{"formula": "Sc2Zr5O13", "sg": "R3", "xc": "ML-HSE06", "formation energy from the elements [eV atom⁻¹]": -3.6}